However they are worded, all statements below give machine-learned estimates of the named method's results, not calculations or measurements. Some random noise has been added.

Method: ML-r2SCAN; property: dopant segregation energy; structure: the C_Si substitutional defect at the interface of Si(110) with an overlayer of PtGe2 (CaCl2 type) (remark: an idealized interface); value: -1.0 eV.
The relaxed work of adhesion that ML-r2SCAN+rVV10 assigns to Si-ended X1 oxyorthosilicate-type La2SiO5(010) covered first with an amount of Cl equivalent to 0.80 ML and then with CuAu(101) (remark: this method failed a lab check: a work of adhesion's change between two substrates) is 0.53 J/m².
If ML-HSE06 is used for a single Nb atom replacing B and the Ca-on-B substitution side by side in BN (P63/mmc) (remark: all defects neutral), the resulting binding energy is about 4.7 eV.
For a layer of Ti(0001) on a substrate of rutile-type SnO2(110) with 0.42 ML of Si sandwiched between them (remark: this method failed a lab check: a work of adhesion's change between two substrates), ML-r2SCAN+rVV10 gives the separation energy per unit area (after relaxation, impurity kept on the side that minimizes the energy) as about 3.7 J/m2.
The neutral complex binding energy for the Ge-on-Si substitution as a nearest neighbour of the Bi-on-Si substitution in silicon, according to ML-HSE06, is 0.2 eV.
Modelling a defect pair in GaAs with a single Au atom replacing Ga next to Na at a site normally held by Ga with ML-HSE06, one finds that the binding energy (separated minus paired, all defects neutral) is 0.70 eV.
Note on a single Nb interstitial at the junction of ZrNi2Ga and SiGe(001) (remark: an idealized interface): best-site segregation energy with ML-r2SCAN is -2.80 eV.
Based on ML-HSE06, the binding energy (separated minus paired, all defects neutral) for Ni substituting for Ge and the Cr-on-Ge substitution side by side in SiGe (F-43m) is estimated at 0.22 eV.
For reference, the ML-HSE06 pair binding energy for a defect pair in SiC (P63mc) with Bi on the Si sublattice next to Mg occupying one Si site (remark: all defects neutral) is 3.0 eV.
Based on ML-HSE06, the defect-defect binding energy for Be at a site normally held by Si immediately neighbouring substitutional Be in silicon (remark: all defects neutral) is estimated at 1.0 eV.
In the case of an interface between Y5Ge3 and Ge(111) containing substitutional Si (remark: an idealized interface), the interface segregation energy (referenced to the dopant inside the semiconductor, negative if the best interface site attracts it) from ML-r2SCAN is 0.28 eV.
Q: What is the ML-r2SCAN bulk-to-interface transfer energy (dopant energy at the best interface site minus that in the semiconductor) for the Al_Ge substitutional defect at the interface between Cr (bcc) and Ge(111) (remark: an idealized interface)? A: about -1.15 eV.
For the relaxed work of separation (cost per unit area of detaching the film, with the impurity on the more favourable face) of the La(111)/MnP-type PdSi(011) boundary decorated with 1.50 ML of C (remark: not checked against measurements), ML-r2SCAN yields 0.9 J/m².
In the ML-r2SCAN description of the WSi2 (MoSi2 type)/SiGe(110) interface with the Sc interstitial (remark: an idealized interface), the segregation energy (best interface site versus semiconductor bulk, negative values favour pile-up) is about -2.4 eV.
